Rough figures, taken from calculations and perturbed at random

Within approximate HSE06, a hydrogen interstitial defect adjacent to a hydrogen interstitial defect in θ-alumina in C2/m is found to have a (0/2-) thermodynamic transition level above the valence band edge of 5.45 eV.